Crystal  Space group  System  Theory  Remark  Result
Na2Ge  P-62m  -  ML-r2SCAN, quasi-harmonic to first order  -  mean linear thermal expansion at 300 K by r2SCAN 33.0 10⁻⁶/K
SrMg5Bi4  P-3m1  -  ML-r2SCAN+rVV10  -  energy of formation -0.52 eV per atom
HfO2  P21/c  substitutional Al impurity at the Hf site  ML-PBE0  further charges may be stable  transition level above valence band (0/-1) 1.31 eV
ScTa2Co9  R-3m  (10-17) surface  ML-r2SCAN+rVV10  -  work function 4.35 eV
Cs3Sc2AlF12  P-1  -  ML-r²SCAN  -  electronic permittivity 2.19
LuCuH2  P4/nmm  -  ML-r²SCAN  -  plasma frequency 4.60 eV
interface of CaHf0.75Sn0.25O3 with CaSnO3, strained to Sr0.5Ca0.5Zr0.75Ti0.25O3 (001)  -  -  an ML model of a dielectric-dependent hybrid with spin–orbit coupling  this method failed a lab check  hole barrier from the first layer into the second 0.22 eV
Fm-3m AgCl(100) on I-42d CuAlSe2(110)  -  -  ML-r2SCAN+rVV10 with HSE06 band edges  -  valence offset (film less substrate) -1.20 eV
(011)-oriented SiC surface  Pnma  -  ML-r²SCAN  -  surface energy 2.53 J/m²
CsTlMo2O8  P-3m1  substitutional N impurity at the O site  ML-HSE06  further charges may be stable  transition level above valence band (+1/0) 1.61 eV
hexagonal BaAgP(0001)/tetragonal TeO2(110) interface  -  -  ML-r2SCAN+rVV10  this method failed a lab check  work of separation 1.63 J/m²
Ni(111) in contact with Ru-ended caesium chloride-type RuSi(111)  -  -  ML-r2SCAN+rVV10  this method failed a lab check  work of separation 3.85 J/m²
BaZn2  P4/mmm  neutral Ba vacancy defect, Ba-rich  ML-r²SCAN  -  defect formation energy 1.81 eV
(001)-oriented Y2GeS4 surface  Pnma  -  ML-r²SCAN  -  ionization potential 5.81 eV
interface of Ge with In0.6875Al0.3125As, strained to GaSb (001)  -  -  ML-HSE06 with spin–orbit coupling  this method failed a lab check  electron barrier from the first layer into the second 0.30 eV
amorphous Y0.6In0.4O1.5/SiGe insulator-semiconductor interface  -  -  ML-r2SCAN with hybrid band edges  a learned potential made the glass; this method failed a lab check  electron barrier 0.41 eV
Ca4HfNb3B4N4  R-3m  -  ML-LDA  -  predicted band gap 0.00 eV
(10-10)-oriented TiVGaC surface  P-6m2  -  ML-RPBE  -  adsorption energy of N by RPBE -1.08 eV
(100)-oriented Cs2KInF6 surface  Fm-3m  -  ML-r²SCAN  -  ionization potential 6.90 eV
β-In0.25Ga1.75O3/β-Al0.25In0.25Ga1.5O3 on β-Al0.5Ga1.5O3(010)  -  -  an ML model of a dielectric-dependent hybrid with spin–orbit coupling  this method failed a lab check  hole barrier from the first layer into the second -0.04 eV
amorphous Co51N49 at 2.607 g/cm³  -  -  ML-r2SCAN+rVV10  a learned potential made the glass  Young's modulus 190 GPa
cubic ZnGa2O4(100)/rhombohedral Cs2O(10-14) interface  -  -  ML-r2SCAN+rVV10  this method failed a lab check  work of separation 1.30 J/m²
hexagonal Ru(0001)/orthorhombic Ag2SiO3(001) interface  -  -  ML-r2SCAN+rVV10  this method failed a lab check  work of separation 2.15 J/m²
Ba12FeSi3Te10Pt10  Pm  -  ML-r2SCAN+rVV10  -  mean electron mass 1.40 electron masses
Y–Si–Lu–Hf–O glass (16 at.% Y, 7.8 at.% Si, 7.8 at.% Lu, 5.6 at.% Hf and 62.7 at.% O)  -  -  ML-r2SCAN+rVV10  a learned potential made the glass  density 6.20 g/cm³
CoRh deposited on amorphous HfO2  -  -  ML-r²SCAN  a learned potential made the glass; this method failed a lab check  effective work function 4.63 eV
bcc Cr  -  isolated N impurity  ML-r²SCAN  -  heat of solution from its element 1.14 eV
Na2Hf4Cr3SiGe2O24  P1  -  ML-r²SCAN  -  shear modulus 33.6 GPa
Cs2VP4RuO16  Fm-3m  -  ML-r²SCAN  -  mean electron mass 4.4 electron masses
amorphous Sb71Ti21Ta8 oxide  -  -  an ML model of a learned potential  -  density 4.61 g/cm³
Se2PdSn3  P-4m2  -  ML-r²SCAN  -  bulk modulus 59 GPa
bilayer SnSeS  -  -  ML-r2SCAN+rVV10  this method failed a lab check  work of separation 0.250 J/m²